# A fitted model's guesses

| crystal | symmetry | case | functional | remark | result |
|---|---|---|---|---|---|
| rhombohedral Rb3TlTe3 | R-3 | - | ML-r²SCAN+rVV10, averaged at 300 K | - | average hole effective mass 4.0 m_e |
| monoclinic Li2Na3SbO5 | C2/m | - | ML-G0W0 with spin-orbit coupling | - | estimated band gap Eg 5.43 eV |
| monoclinic Hf3N5 | C2/m | (20-1) slab, from the bulk band edges | ML-r²SCAN+U | - | ionisation energy 5.28 eV |
| tetragonal Bi2Mn2Ba2O | I4/mmm | barium interstitial migration, ion charge: 2, path: the easiest | ML-HSE06 on a learned potential's paths | - | E_mig 0.76 eV |
| tetragonal ZnCu2GeSe4 | I-42m | selenium vacancy (VSe), at the allowed chemical potentials that minimize its formation energy | ML-r²SCAN with HSE06 band edges | further charges may be stable | formation energy with the Fermi level at midgap 1.73 eV |
| Os | P63/mmc | dilute Se solute | ML-r2SCAN meta-GGA | - | solution energy E_sol (elemental solute reference) 3.49 eV |
| CoAl(110)/ZrO2(−111) (baddeleyite structure) | - | - | ML-r²SCAN+rVV10 | this method failed a lab check | ideal work of separation (W_sep) 1.35 J m⁻² |
| SrCa4P8 | C2/m | C on P's site | ML-HSE06 hybrid DFT | further charges may be stable | (+1/0) defect level above the top of the valence band 0.46 eV |
| Pb3Ba electrode on amorphous HfO2 | - | - | ML-r2SCAN meta-GGA | a learned potential made the glass; this method failed a lab check | effective work function (EWF) 3.41 eV |
| SrBi4Ti4O15 | Cmc21 | - | ML-r2SCAN meta-GGA | - | hole effective mass 4.4 m_e |
| monoclinic RuFr2O2F4 | C2/m | - | ML-HSE06 hybrid DFT | - | estimated band gap Eg 3.00 eV |
| amorphous Sn-Ge-La-O (cation ratio Sn:Ge:La = 57:22:21) | - | - | ML-r²SCAN+rVV10 | a learned potential made the glass | gravimetric density 6.06 g/cm^3 |
| 1L-h-BN/AuIn2(111) | - | - | ML-r²SCAN+rVV10 with HSE06 band edges | this method failed a lab check | n-type Schottky barrier height 2.69 eV |
| Ba3CaTa2S9 | P63/mmc | Ba migration by the vacancy mechanism, charge: 2, path: the easiest | ML-HSE06 on a learned potential's paths | - | E_mig 1.21 eV |
| SrBeF4 | P21/c | - | ML-HSE06 hybrid DFT | - | optical dielectric constant 2.06 |
| orthorhombic Mg3BaO6 | Cmcm | (131) slab | ML-r2SCAN meta-GGA | - | ionisation energy 4.30 eV |